{"compound": "La5Pd4AuAl15", "space_group": "I4mm", "method": "ML-DFT-r2SCAN", "elastic stiffness C33 [GPa]": 136}
{"compound": "Cu7GeTe9", "space_group": "R3", "method": "ML-r2SCAN+rVV10", "atomic volume [Å3/atom]": 24.9}
{"compound": "ZnIn9Te6PS", "space_group": "P-1", "method": "ML-DFT-r2SCAN", "phonon free energy Fph(50 K) [meV atom⁻¹]": 19.3}
{"compound": "CaNi2Au2", "space_group": "I4/mmm", "method": "ML-DFT-r2SCAN", "K/μ": 3.12}
{"compound": "ZrCrSi", "space_group": "P4/nmm", "method": "ML-DFT-r2SCAN", "energy by which FM order is favored over the best competing order [meV per magnetic atom]": -213}
{"compound": "Li6Mg2SnSe6", "space_group": "R-3", "method": "ML-DFT-r2SCAN", "phonon free energy Fph(600 K) [meV atom⁻¹]": -141}
{"compound": "Ba2Pt6SiB", "space_group": "R-3m", "method": "ML-DFT-r2SCAN", "bandwidth of hyperbolic dispersion [eV]": 0.000}
{"compound": "ScPd2Ag", "space_group": "Cmcm", "method": "ML-DFT-r2SCAN", "ρ0λ product [×10⁻¹⁶ Ω m²]": 16.7}